Surrogate-model predictions

At the ML-HSE06 level, Se on P's site next to interstitial Co in zinc-blende GaP (F-43m) (remark: shallow levels aren't counted) shows an Ec − ε(+2/+1) of 0.86 eV.
According to ML-estimated HSE06, interstitial Cl next to interstitial Co in wurtzite GaN (P63mc) (remark: shallow levels aren't counted) has an Ec − ε(+1/0) of 0.96 eV.